# Properties predicted by machine learning for materials that may not exist

## MoCl3 in P63/mcm, hexagonal
ML-r²SCAN+U+rVV10 and HSE06 results
static permittivity: 4.56